P and In on each other's sites in AlIn8P9 (P-6) (charge: 0) was studied in ML-r2SCAN+rVV10, where its defect formation energy E_form of a closely spaced antisite pair equals 2.73 eV.
Within ML-DFT (r2SCAN), the lead–strontium anti-site defect pair in monoclinic Sr2PbS4 (P2_1/c) (charge: 0) is found to have a defect formation energy E_form of a closely spaced antisite pair of 1.13 eV.
Within ML-DFT (r2SCAN), the nickel–silicon anti-site defect pair in cubic BaNiSi (P2_13) (charge: 0) is found to have a defect formation energy E_form of a closely spaced antisite pair of 2.17 eV.
Ir and Gd on each other's sites in GdIr2O4Cl (P4/mmm) (charge: 0) was studied in ML-DFT (r2SCAN), where its defect formation energy E_form of a closely spaced antisite pair equals 3.91 eV.
The gallium–bismuth anti-site defect pair in cubic Bi3GaSb4 (P-43m) (charge: 0) was studied in ML-r2SCAN+rVV10, where its defect formation energy E_form of a closely spaced antisite pair equals 0.13 eV.
The germanium–strontium anti-site defect pair in orthorhombic Sr2GeSe4 (Ama2) (charge: 0) was studied in ML-r2SCAN+rVV10, where its defect formation energy E_form of a closely spaced antisite pair equals 2.71 eV.
The arsenic–tellurium anti-site defect pair in rhombohedral diarsenic tritelluride (As2Te3) (R-3m) (charge: 0) was studied in ML-r2SCAN+rVV10, where its defect formation energy E_form of a closely spaced antisite pair equals 0.51 eV.
Mn and Hf on each other's sites in HfMn (Cmcm) (charge: 0) was studied in ML-DFT (r2SCAN), where its defect formation energy E_form of a closely spaced antisite pair equals 1.57 eV.
Within ML-r2SCAN+rVV10, the bismuth–antimony anti-site defect pair in trigonal SbBi4Se7 (P-3m1) (charge: 0) is found to have a defect formation energy E_form of a closely spaced antisite pair of -0.26 eV.
Within ML-DFT (r2SCAN), Sn and Ti on each other's sites in TiSn7O16 (Immm) (charge: 0) is found to have a defect formation energy E_form of a closely spaced antisite pair of -0.12 eV.
Al and In on each other's sites in InAl3Sb4 (P-43m) (charge: 0) was studied in ML-r2SCAN+rVV10, where its defect formation energy E_form of a closely spaced antisite pair equals -0.07 eV.
The silicon–tantalum anti-site defect pair in orthorhombic La3Ta4Si4 (Immm) (charge: 0) was studied in ML-DFT (r2SCAN), where its defect formation energy E_form of a closely spaced antisite pair equals 2.29 eV.
Within ML-DFT (r2SCAN), the arsenic–titanium anti-site defect pair in tetragonal AsTiN2 (P4/mmm) (charge: 0) is found to have a defect formation energy E_form of a closely spaced antisite pair of 1.03 eV.
Within ML-DFT (r2SCAN), Bi and Rh on each other's sites in Co3RhBi4 (P-3m1) (charge: 0) is found to have a defect formation energy E_form of a closely spaced antisite pair of 2.45 eV.
Within ML-DFT (r2SCAN), the sodium–germanium anti-site defect pair in cubic NaAc3GeTe3 (I4_132) (charge: 0) is found to have a defect formation energy E_form of a closely spaced antisite pair of 2.50 eV.
Within ML-DFT (r2SCAN), the silicon–palladium anti-site defect pair in tetragonal Hf2PdSi2 (P4/mbm) (charge: 0) is found to have a defect formation energy E_form of a closely spaced antisite pair of 1.67 eV.
Au and Bi on each other's sites in MnAu5Bi (P4/mmm) (charge: 0) was studied in ML-DFT (r2SCAN), where its defect formation energy E_form of a closely spaced antisite pair equals 0.80 eV.
Within ML-r2SCAN+U, the gallium–lithium anti-site defect pair in monoclinic Li2GaH5 (C2/c) (charge: 0) is found to have a defect formation energy E_form of a closely spaced antisite pair of 1.90 eV.
The platinum–tantalum anti-site defect pair in orthorhombic TaPt2 (Pnma) (charge: 0) was studied in ML-DFT (r2SCAN), where its defect formation energy E_form of a closely spaced antisite pair equals 2.35 eV.
Within ML-DFT (r2SCAN), the gallium–strontium anti-site defect pair in orthorhombic SrLaGa (Cmcm) (charge: 0) is found to have a defect formation energy E_form of a closely spaced antisite pair of 2.23 eV.
The selenium–lanthanum anti-site defect pair in monoclinic La6Se5 (C2/m) (charge: 0) was studied in ML-r2SCAN+rVV10, where its defect formation energy E_form of a closely spaced antisite pair equals 6.51 eV.
The calcium–strontium anti-site defect pair in rhombohedral Sr3CaRuO6 (R-3c) (charge: 0) was studied in ML-DFT (r2SCAN), where its defect formation energy E_form of a closely spaced antisite pair equals 0.92 eV.
Within ML-DFT (r2SCAN), C and N on each other's sites in Zr2(CN2)N2 (P-3) (charge: 0) is found to have a defect formation energy E_form of a closely spaced antisite pair of 2.71 eV.
Within ML-DFT (r2SCAN), the magnesium–silver anti-site defect pair in tetragonal Mg9AgIn2 (P4/mmm) (charge: 0) is found to have a defect formation energy E_form of a closely spaced antisite pair of 0.16 eV.